Surrogate-model predictions for known or invented materials (not first-principles results)

- Fm-3m Ca (111)/P4/nmm LiOH (001) contact: ML-r2SCAN+rVV10 with HSE06 band edges (remark: this method failed a lab check) electron barrier 0.78 eV
- P6₃/mmc NiAs (10-10)/I-42m Ag₂BaGeS₄ (001) contact: ML-r2SCAN+rVV10 with HSE06 band edges (remark: this method failed a lab check) electron barrier 0.92 eV
- Fm-3m VN(100) on P-3m1 BaMg2Bi2(0001): ML-r2SCAN+rVV10 with HSE06 band edges (remark: this method failed a lab check) electron barrier 0.60 eV
- P6₃/mmc Mg (10-10)/I-42d CdSnAs₂ (110) contact: ML-r2SCAN+rVV10 with HSE06 band edges (remark: this method failed a lab check) electron barrier -0.42 eV
- Fm-3m DyH2(111) on P41212 TeO2(100): ML-r2SCAN+rVV10 with HSE06 band edges (remark: this method failed a lab check; 4f levels left out) electron barrier 1.25 eV
- Fm-3m ErSb (100)/P4₂/mnm GeO₂ (100) contact: ML-r2SCAN+rVV10 with HSE06 band edges (remark: this method failed a lab check; 4f levels left out) electron barrier -0.10 eV
- P63/mmc Ti(10-10) on R3m InGaZnO4(11-20): ML-r2SCAN+rVV10 with HSE06 band edges (remark: this method failed a lab check) electron barrier -0.15 eV
- I4/mcm CuAl2(101) on F-43m AlAs(110): ML-r2SCAN+rVV10 with HSE06 band edges (remark: this method failed a lab check) electron barrier 0.79 eV
- I4/mmm TiAl₃ (112)/Pnma GdAlO₃ (110) contact: ML-r2SCAN+rVV10 with HSE06 band edges (remark: this method failed a lab check; 4f levels left out) electron barrier 2.63 eV
- P6₃/mmc Ti₂AlC (0001)/I-42d ZnSiAs₂ (100) contact, lattice match 2: ML-r2SCAN+rVV10 with HSE06 band edges (remark: this method failed a lab check) electron barrier 1.22 eV
- Fm-3m YB₁₂ (110)/P4₂/mnm SnO₂ (100) contact: ML-r2SCAN+rVV10 with HSE06 band edges (remark: this method failed a lab check) electron barrier -0.45 eV
- Cmcm ScSi (001)/Cmcm NaAlF₄ (010) contact: ML-r2SCAN+rVV10 with HSE06 band edges (remark: this method failed a lab check) electron barrier 1.66 eV
- Fm-3m Al (110)/P-3m1 SrZn₂P₂ (0001) contact, lattice match 2: ML-r2SCAN+rVV10 with HSE06 band edges (remark: this method failed a lab check) electron barrier 0.72 eV
- P4/mmm CoPt (001)/Pca2₁ ZrO₂ (100) contact: ML-r2SCAN+rVV10 with HSE06 band edges (remark: this method failed a lab check) electron barrier 1.39 eV
- Pm-3m YPd3(110) on P4/nmm Bi2OS2(001): ML-r2SCAN+rVV10 with HSE06 band edges (remark: this method failed a lab check) electron barrier -0.28 eV
- P-3m1 PtSe2(0001) on Pnma GeS(100): ML-r2SCAN+rVV10 with HSE06 band edges (remark: this method failed a lab check) electron barrier 1.28 eV
- I4₁/amd Sn (100)/Fm-3m NaCl (100) contact: ML-r2SCAN+rVV10 with HSE06 band edges (remark: this method failed a lab check) electron barrier 3.08 eV
- Fm-3m Ag (110)/P3₁21 GaPO₄ (0001) contact: ML-r2SCAN+rVV10 with HSE06 band edges (remark: this method failed a lab check) electron barrier 2.76 eV
- Pnma TiSi (001)/P4₂/nmc HfO₂ (100) contact: ML-r2SCAN+rVV10 with HSE06 band edges (remark: this method failed a lab check) electron barrier 1.99 eV
- Fm-3m YH₂ (110)/R-3c InF₃ (10-14) contact, lattice match 2: ML-r2SCAN+rVV10 with HSE06 band edges (remark: this method failed a lab check) electron barrier 0.06 eV
- Fm-3m ThN (100)/Pca2₁ ZrO₂ (110) contact: ML-r2SCAN+rVV10 with HSE06 band edges (remark: this method failed a lab check) electron barrier 0.93 eV
- P6₃/mmc Tm (0001)/Fd-3m CoCr₂O₄ (110) contact, lattice match 2: ML-r2SCAN+rVV10 with HSE06 band edges (remark: this method failed a lab check; 4f levels left out) electron barrier 1.51 eV
- P6₃/mmc Zr₂InN (0001)/Fd-3m Gd₂Ti₂O₇ (110) contact: ML-r2SCAN+rVV10 with HSE06 band edges (remark: this method failed a lab check; 4f levels left out) electron barrier 0.55 eV
- P6₃/mmc NbSe₂ (0001)/Fm-3m BaF₂ (111) contact: ML-r2SCAN+rVV10 with HSE06 band edges (remark: this method failed a lab check) electron barrier 5.32 eV